{"compound": "monoclinic Cs₂K₃TlF₆", "space_group": "C2/m, #12", "method": "ML-r2SCAN", "estimated electronic band gap [eV]": 4.73}